# A fitted model's guesses for materials that may not exist

compound; functional; remark; result
amorphous Ge82Y18 oxynitride with 32% N; ML-HSE06 hybrid DFT; a learned potential made the glass; predicted gap with tail states 3.7 eV
amorphous germanium-arsenic-tellurium-selenium (31 at.% Ge, 8 at.% As, 50 at.% Te and 11 at.% Se); ML-r2SCAN+D3; a learned potential made the glass; predicted gap without tail states 1.0 eV
amorphous lanthanum-selenium (12 at.% La and 88 at.% Se); ML-HSE06 hybrid DFT; a learned potential made the glass; predicted gap without tail states 2.0 eV
amorphous Si₂₇.₃Mg₉.₁O₆₃.₆; ML-HSE06 hybrid DFT; a learned potential made the glass; predicted gap with tail states 5.6 eV
amorphous Al61Y26Si13 oxide; ML-r2SCAN meta-GGA; a learned potential made the glass; predicted gap with tail states 4.4 eV
amorphous Si₁₈.₈Y₁₃.₄La₄O₆₃.₈; ML-HSE06 hybrid DFT; a learned potential made the glass; predicted gap with tail states 5.8 eV
amorphous arsenic-antimony-tellurium-selenium (18 at.% As, 22 at.% Sb, 28 at.% Te and 32 at.% Se); ML-r2SCAN+D3; a learned potential made the glass; predicted gap without tail states 1.2 eV
amorphous gallium-germanium-arsenic-sulfur (4 at.% Ga, 5 at.% Ge, 17 at.% As and 74 at.% S); ML-r2SCAN+D3; a learned potential made the glass; predicted gap without tail states 2.1 eV
amorphous As18Te8Se74; ML-r2SCAN+D3; a learned potential made the glass; predicted gap without tail states 1.5 eV
amorphous Ta₁₈.₇Si₁₂.₆Mg₄.₇O₃₈.₄N₂₅.₆; ML-r2SCAN meta-GGA; a learned potential made the glass; predicted gap with tail states 2.5 eV
amorphous gallium-germanium-arsenic-sulfur (20 at.% Ga, 31 at.% Ge, 4 at.% As and 45 at.% S); ML-HSE06 hybrid DFT; a learned potential made the glass; predicted gap without tail states 2.1 eV
amorphous gallium-silicon-arsenic-sulfur (3 at.% Ga, 10 at.% Si, 17 at.% As and 70 at.% S); ML-r2SCAN+D3; a learned potential made the glass; predicted gap without tail states 2.3 eV
amorphous As62P29La9 oxide; ML-HSE06 hybrid DFT; a learned potential made the glass; predicted gap with tail states 4.8 eV
amorphous Sb85Sc15 oxide; ML-r2SCAN meta-GGA; a learned potential made the glass; predicted gap with tail states 2.5 eV
amorphous aluminum-gallium-arsenic-tellurium-sulfur (7 at.% Al, 6 at.% Ga, 28 at.% As, 26 at.% Te and 33 at.% S); ML-HSE06 hybrid DFT; a learned potential made the glass; predicted gap without tail states 1.8 eV
amorphous aluminum-selenium (22 at.% Al and 78 at.% Se); ML-r2SCAN+D3; a learned potential made the glass; predicted gap without tail states 1.5 eV
amorphous Y60Si25La15 oxide; ML-HSE06 hybrid DFT; a learned potential made the glass; predicted gap with tail states 5.3 eV
amorphous gallium-arsenic-antimony (21 at.% Ga, 21 at.% As and 58 at.% Sb); ML-r2SCAN+D3; a learned potential made the glass; predicted gap without tail states 1.2 eV
amorphous germanium-silicon-tellurium (12 at.% Ge, 7 at.% Si and 81 at.% Te); ML-r2SCAN+D3; a learned potential made the glass; predicted gap without tail states 1.0 eV
amorphous Si₁₇.₃Sr₁₇.₃Mg₉.₇O₄₄N₁₁.₇; ML-r2SCAN meta-GGA; a learned potential made the glass; predicted gap with tail states 2.9 eV
amorphous silicon-selenium-sulfur (24 at.% Si, 66 at.% Se and 10 at.% S); ML-r2SCAN+D3; a learned potential made the glass; predicted gap without tail states 2.1 eV
amorphous Te53Ta28Sr13Y6 oxynitride with 15% N; ML-r2SCAN meta-GGA; a learned potential made the glass; predicted gap with tail states 2.5 eV
amorphous arsenic-tellurium-selenium-sulfur (15 at.% As, 32 at.% Te, 16 at.% Se and 37 at.% S); ML-r2SCAN+D3; a learned potential made the glass; predicted gap without tail states 1.3 eV
amorphous Si33P13Ga12Se33Te9; ML-r2SCAN+D3; a learned potential made the glass; predicted gap without tail states 1.7 eV